Machine-learning estimates, not calculations

## P4/nmm TaMoN(001) grown on I4/mmm molybdenum disilicide (001)
ML-estimated r²SCAN+rVV10 results
work of separation (WoS): 3.27 J/m2

## Ga(010) on BeAl2O4(101) (olivine structure)
ML-estimated r²SCAN+rVV10 results
remark: this method failed a lab check: a work of adhesion's change between two substrates
interfacial cleavage energy: 0.89 J/m2

## Fd-3m LiGa(111) on Pm-3n Nb3Ge(111)
ML-estimated r²SCAN+rVV10 results
work of separation (WoS): 2.5 J/m2

## Pm-3m VIr3(100) grown on Fm-3m thorium dioxide (110)
ML-estimated r²SCAN+rVV10 results
remark: this method failed a lab check: work of separation
work of separation (WoS): 2.05 J/m2